Calculated results with some random noise added

Br hopping between interstitial positions in wurtzite GaN [P63mc, hexagonal] (1+ charge state) was studied in approximate r2SCAN meta-GGA (remark: In r2SCAN a form with the displaced host atom further from the guest, or the host further rearranged, lies up to 0.2 eV below the lowest compact form), where its E_mig within the (0 0 1) plane equals 1.57 eV.

Within approximate r2SCAN meta-GGA, the Si–vacancy pair moving on the Zn sublattice in zinc-blende ZnTe [F-43m, cubic] (neutral charge state) is found to have an energy barrier for three-dimensional migration of 1.62 eV.

Within approximate r2SCAN meta-GGA, the Pd–vacancy pair moving on the Ni sublattice in orthorhombic NiSi [Pnma, orthorhombic] is found to have an energy barrier for three-dimensional migration of 2.23 eV.

Within approximate r2SCAN meta-GGA, the Te–vacancy pair moving on the Si sublattice in 3C-SiC [F-43m, cubic] (1+ charge state, unpaired electrons: 1) is found to have an energy barrier for three-dimensional migration of 5.56 eV.

Within approximate r2SCAN meta-GGA, Br migration by the interstitial mechanism in TiO2 [P42/mnm] (rutile, charge -1) (remark: In r2SCAN another form that isn't compact lies up to 0.2 eV below the one that the barrier counts from; The lowest form's or the saddle's largest moves, in the smaller cell and then in HSE06, add up to over 0.8 Å, so HSE06's value is less sure) is found to have an energy barrier for three-dimensional migration of 1.34 eV.

Se migration by the vacancy mechanism in Si [Fd-3m] (diamond-cubic, on Si's site, paired with a vacancy of Si, charge 0, unpaired electrons: 2) was studied in approximate r2SCAN meta-GGA (remark: If the spin changes on the way, to 0 unpaired electrons, the barrier in r2SCAN could be as low as 2.00 eV; If the spin changes on the way, to 0 unpaired electrons, the barrier in HSE06 could be as low as 2.01 eV), where its energy barrier for three-dimensional migration equals 1.78 eV.

B hopping between interstitial positions in rhombohedral LiTaO3 [R3c, rhombohedral] (3+ charge state) was studied in approximate r2SCAN meta-GGA, where its E_mig along [1 2 -1] equals 1.58 eV.

Ga hopping between interstitial positions in α-quartz GeO2 [P3121, trigonal] (3+ charge state) was studied in approximate r2SCAN meta-GGA, where its E_mig along [0 0 1] equals 0.63 eV.